crystal; symmetry; method; r2SCAN gap with the coupling [eV]
ZnAl2SnO6; No. 146; ML-r2SCAN + spin-orbit coupling; 3.59
C16H19NO2S; No. 2; ML-r2SCAN + spin-orbit coupling; 3.61
AgCo4GaSe8; No. 216; ML-r2SCAN + spin-orbit coupling; 0.29
NaTlMgCl6; No. 8; ML-r2SCAN + spin-orbit coupling; 2.57
Sc(VO3)(OK)2; No. 22; ML-r2SCAN + spin-orbit coupling; 3.52
K2Ge6O13; No. 12; ML-r2SCAN + spin-orbit coupling; 3.80
Ge12H10CuIN4; No. 2; ML-r2SCAN + spin-orbit coupling; 1.34
TlYSe2; No. 166; ML-r2SCAN + spin-orbit coupling; 1.31
C12H14Si2O4S; No. 7; ML-r2SCAN + spin-orbit coupling; 3.93
C12H14I2P2O8; No. 2; ML-r2SCAN + spin-orbit coupling; 3.56
Cs2U3O8(TeO3)2; P-1; ML-r2SCAN + spin-orbit coupling; 1.95
C10H16Ge2; No. 14; ML-r2SCAN + spin-orbit coupling; 3.70
K2CdSbH; No. 11; ML-r2SCAN + spin-orbit coupling; 1.55
CsH2AsO4; P21/c; ML-r2SCAN + spin-orbit coupling; 4.84
Ba4GeAs4; P42/nmc; ML-r2SCAN + spin-orbit coupling; 0.35
C10H14N2O2Se; P-1; ML-r2SCAN + spin-orbit coupling; 3.04